Estimates for ideal, clean interfaces

Compound & Method & Remark & Work of separation (WoS) [J m-2] \\
\hline
RbNdO2 (10-14) on CaAl4O7 (110) & estimated r2SCAN+rVV10 & - & 1.7 \\
VNi3 (112) on TlBiTe2 (10-14) & estimated r2SCAN+rVV10 & this method failed a lab check: work of separation & 2.3 \\
InN (10-10) on MnO (100) & estimated r2SCAN+rVV10 & - & 1.2 \\
Al4CO4 (110) on TeO3 (10-11) & estimated r2SCAN+rVV10 & - & 2.6 \\